Compound	Symmetry	Functional	ΔEf [eV per atom]
Cu2Ga3	P-3m1, trigonal	ML-r2SCAN meta-GGA	-0.04